Learned estimates of DFT results (not simulated directly):

ML-HSE06 hybrid DFT run on monoclinic MgAs2 in P2_1/c finished: predicted VBM–CBM gap = 1.29 eV
ML-HSE06 hybrid DFT run on Rb3Ba10Na2Al10F55 in Cc finished: predicted VBM–CBM gap = 9.19 eV
ML-HSE06 hybrid DFT run on orthorhombic Zr2TiAg2 in Cmmm finished: predicted VBM–CBM gap = 0.00 eV
ML-G0W0 with spin-orbit coupling run on triclinic LiIn3AlGeSb3 in P1 finished: predicted VBM–CBM gap = 0.59 eV